Machine-learning estimates, not calculations

Within ML-r2SCAN+rVV10, anti-ThCr2Si2-type Gd₂BiO₂(101) with a cubic Ca(111) overlayer is found to have a work of separation of 1.81 J/m².